Compound	Method	Remark	Work of separation (WoS) [J m⁻²]
cubic GaSb (110)/tetragonal BaTiO3 (100) interface, lattice match 4	ML-r²SCAN+rVV10	this method failed a lab check	0.49
P4/nmm BiOBr(001) on F-43m TiNiSn(110)	ML-r²SCAN+rVV10	this method failed a lab check	0.59
orthorhombic Zn2SnO4 (001) [spinel (100)]/tetragonal MoO2 (100) interface	ML-r²SCAN+rVV10	this method failed a lab check	1.12
rhombohedral MgCN2 (01-12)/orthorhombic Rb2S3 (110) interface	ML-r²SCAN+rVV10	this method failed a lab check	0.30
cubic Mo3Si (111)/cubic CdTe (111)B interface, lattice match 3	ML-r²SCAN+rVV10	this method failed a lab check	2.50
Cmcm Hf3AlN(021) on C2/c Nb2O5(100)	ML-r²SCAN+rVV10	this method failed a lab check	3.57
cubic TiN (100)/C49 ZrSi2 (010) interface	ML-r²SCAN+rVV10	this method failed a lab check	2.12
cubic HfC (100)/tetragonal AgGaS2 (110) interface	ML-r²SCAN+rVV10	this method failed a lab check	1.00